Estimated by a model fitted to DFT

1. Pbcn W2C(010) on I4/mcm W5Si3(101): ML-estimated r2SCAN+rVV10 work of interfacial separation 5.49 J m⁻²
2. Sr3SiO(001) [Pnma] on top of AlAs(110) [F-43m]: ML-estimated r2SCAN+rVV10 work of interfacial separation 1.02 J m⁻²